Estimates, from a fitted model

Columns: ML-estimated lattice thermal conductivity [W/(m K)]; ML-estimated Debye temperature Θ_D [K]
InCu0.3Ag0.7Te2 | 1.48 169
Sb2 Si1 Ti4 | 4.79 356
hexagonal Bi2 Er6 Fe1 (#189) | 2.68 190
YbSr2Bi2 | 1.47 164
YbAu2.17Al8Si2.83 (P4/mmm) | 3.23 351
Pr1 Sn1 Zn1 | 3.57 277
As2 Ba1 Be2 | 5.7 348
GaSb0.99Bi0.01 | 15.5 267
Ce1 Er3 S6 | 2.44 282
Mg2 P2 Sr1 | 6.4 424
HoSbSc | 5.3 272
Mn2.28PFe0.72 | 6.1 433
Nb1 Ru2 Si1 | 9.0 429
Eu0.0182La0.8918Fe4Sb11.97 | 1.49 309
Pt8Rh4O (Fd-3m) | 6.3 295
CuIn0.2Al0.8Te2 | 4.17 219
Ca3 In1 Sb3 | 1.11 232
Sm2.96Ho0.04Mg0.5SiTe7 | 0.70 193
NdAu4Rh (F-43m) | 1.79 201
Ca0.98Fe4Sb6.04Pt6.04 | 2.14 224
P2 S3 | 3.34 226
Sr7Cu3 | 1.07 159
MnSiSb2 | 4.23 234
tetragonal Zn0.11InAg0.89Se2 (#122) | 0.443 174